# Estimates from a network trained on simulations

ML-r2SCAN shifted to the HSE06 gap gives K3LuSi3O9 (Pmn21) an estimated absorption onset relative to the band gap of 0.806 eV. ML-r2SCAN shifted to the HSE06 gap gives LiNd6O4(InO3)3F2 (C2/c) (remark: 4f levels left out) an estimated absorption onset relative to the band gap of 0.428 eV. ML-r2SCAN+U shifted to the HSE06 gap gives SrMnV2O8 (P-3) an estimated absorption onset relative to the band gap of 0.111 eV. ML-r2SCAN shifted to the HSE06 gap + spin-orbit coupling gives RbNa2NpO5 (Immm) an estimated absorption onset relative to the band gap of 0.330 eV. ML-r2SCAN+rVV10 shifted to the HSE06 gap gives C16H13IO2 (P21) an estimated absorption onset relative to the band gap of 0.053 eV. ML-r2SCAN+rVV10 shifted to the HSE06 gap predicts that Sn2SeTe (P21/m) has an estimated absorption onset relative to the band gap of 0.480 eV. ML-r2SCAN+rVV10 shifted to the HSE06 gap predicts that Rb3Mg2InGa2Br14 (P21) has an estimated absorption onset relative to the band gap of 0.107 eV. ML-r2SCAN shifted to the HSE06 gap gives Rb4Zn2SnGe (Amm2) an estimated absorption onset relative to the band gap of 0.403 eV. ML-r2SCAN+U shifted to the HSE06 gap gives Ba2PbCuCr2I14 (C2/c) an estimated absorption onset relative to the band gap of 0.091 eV. ML-r2SCAN shifted to the HSE06 gap gives Fr4Bi2O5 (Cm) an estimated absorption onset relative to the band gap of 0.083 eV. ML-r2SCAN shifted to the HSE06 gap predicts that PdZnO2 (I41/amd) has an estimated absorption onset relative to the band gap of 0.858 eV. ML-r2SCAN shifted to the HSE06 gap gives RhPO4 (rhodium phosphate) (Cc) an estimated absorption onset relative to the band gap of 0.175 eV. ML-r2SCAN+rVV10 shifted to the HSE06 gap predicts that SrCaSe2 (P63/mmc) has an estimated absorption onset relative to the band gap of 0.733 eV. ML-r2SCAN shifted to the HSE06 gap gives SrMgNF (R3m) an estimated absorption onset relative to the band gap of 0.173 eV. ML-r2SCAN shifted to the HSE06 gap gives KCe3TlNi3F20 (P21) an estimated absorption onset relative to the band gap of 0.031 eV. ML-r2SCAN shifted to the HSE06 gap predicts that Rb4NaLi3O4 (P4/n) has an estimated absorption onset relative to the band gap of 0.211 eV. ML-r2SCAN shifted to the HSE06 gap gives Rb3Tl(SeO3)2 (P-3) an estimated absorption onset relative to the band gap of 0.157 eV. ML-r2SCAN+rVV10 shifted to the HSE06 gap predicts that WMo7Se16 (Cm) has an estimated absorption onset relative to the band gap of 0.325 eV. ML-r2SCAN shifted to the HSE06 gap + spin-orbit coupling predicts that Rb3IF8 (I4/mmm) has an estimated absorption onset relative to the band gap of 0.029 eV. ML-r2SCAN shifted to the HSE06 gap predicts that La2AlAuF11 (I4/mmm) has an estimated absorption onset relative to the band gap of 0.332 eV. ML-r2SCAN+rVV10 shifted to the HSE06 gap gives C6H2Ag2Cl2O4 (P43) an estimated absorption onset relative to the band gap of 0.101 eV. ML-r2SCAN+rVV10 shifted to the HSE06 gap predicts that Cs2MnI2Cl2 (I4/mmm) has an estimated absorption onset relative to the band gap of 0.190 eV. ML-r2SCAN+U shifted to the HSE06 gap gives Ba3V9Ni3P3O37 (P-3) an estimated absorption onset relative to the band gap of 0.074 eV. ML-r2SCAN shifted to the HSE06 gap + spin-orbit coupling predicts that AgBiF4 (I41md) has an estimated absorption onset relative to the band gap of 0.084 eV. ML-r2SCAN shifted to the HSE06 gap + spin-orbit coupling predicts that TlAg2IrCl6 (R-3) has an estimated absorption onset relative to the band gap of 0.176 eV. ML-r2SCAN+rVV10 shifted to the HSE06 gap predicts that Rb2OsO3 (P63/m) has an estimated absorption onset relative to the band gap of 0.011 eV. ML-r2SCAN shifted to the HSE06 gap predicts that SrCu2SnSe2S2 (P-42m) has an estimated absorption onset relative to the band gap of 0.058 eV. ML-r2SCAN shifted to the HSE06 gap gives BaPbAl4O8 (Imm2) an estimated absorption onset relative to the band gap of 0.132 eV. ML-r2SCAN+rVV10 shifted to the HSE06 gap predicts that C4H10N2O10Zn (C2/c) has an estimated absorption onset relative to the band gap of 0.098 eV. ML-r2SCAN+rVV10 shifted to the HSE06 gap gives Na2RuI4Br2 (C2/m) an estimated absorption onset relative to the band gap of 0.235 eV. ML-r2SCAN+rVV10 shifted to the HSE06 gap predicts that Ge3Sb7 (P41) has an estimated absorption onset relative to the band gap of 0.201 eV. ML-r2SCAN+rVV10 shifted to the HSE06 gap predicts that Tl3ScPu2Te6 (C2/m) has an estimated absorption onset relative to the band gap of 0.397 eV.